Machine-learning estimates for known or invented materials (not simulated directly):

ThNi2Sn2 in P-4m2 by ML-r2SCAN meta-GGA => intraband plasma frequency 4.0 eV
Li<sub>5</sub>Mg<sub>2</sub>Nb<sub>3</sub>B<sub>20</sub> in P31m, #157 by ML-r2SCAN, quasi-harmonic to first order => average linear CTE at room temperature (r2SCAN) 9 ×10⁻⁶ K⁻¹
melt-quenched amorphous HgS (atomic ratio Hg:S = 39:61) by ML-HSE06 hybrid DFT (remark: a learned potential made the glass) => estimated band gap excluding tail states 2.2 eV
SrBaSn in Pnma, #62, Sn vacancy, in the growth limit that most favours this defect by ML-r2SCAN with HSE06 band edges (remark: further charges may be stable) => midgap formation energy 0.3 eV
Mo5Si3 on GaN(10-10) by ML-r2SCAN meta-GGA => interfacial energy σ 2.1 J/m²
Na9H9Pt16O2 in Fdd2 by ML-r2SCAN+rVV10 => estimated electronic band gap 0.0 eV
Ag3Ge2Al6 in R-3m by ML-r2SCAN meta-GGA => compression modulus 88 GPa
Cu, dilute limit of Ta doping by ML-r2SCAN meta-GGA => solution enthalpy referenced to the pure solute element 1.4 eV
La3Mg2Sn in Cmmm, (100) surface by ML-r2SCAN meta-GGA => work function 3.1 eV
Ni<sub>2</sub>RhFe in Fm-3m, #225, (111) face by ML-RPBE => RPBE adsorption energy of CO -1.5 eV
Al<sub>2</sub>SnAs<sub>2</sub> in Pmn2<sub>1</sub>, #31 by ML-r2SCAN+rVV10 => estimated electronic band gap 0.0 eV
ordered Ba<sub>0.5</sub>Ca<sub>0.5</sub>O in Pnma, #62, O-site Cl by ML-HSE06 hybrid DFT (remark: further charges may be stable) => charge-state transition level (1+/0) referenced to the VBM 4.3 eV